Within ML-r2SCAN+rVV10, In3ClF2 in R3, no. 146 is found to have a CBM effective mass of 0.62 m_0.
Na on Zn's site in Na6ZnBr8 in Fm-3m (in the growth that favours it most) was studied in ML-r2SCAN with HSE06 band edges (remark: further charges may be stable), where its defect formation energy with E_F halfway between the VBM and CBM equals 0.26 eV.
single-layer SnSe2 contacted by VN(100) was studied in ML-r2SCAN+rVV10 with HSE06 band edges (remark: this method failed a lab check), where its Schottky barrier height for electrons equals 0.04 eV.
MoCu2KCl8 in P-1, no. 2 was studied in ML-r2SCAN+U+rVV10, where its CBM effective mass equals 8.0 m_0.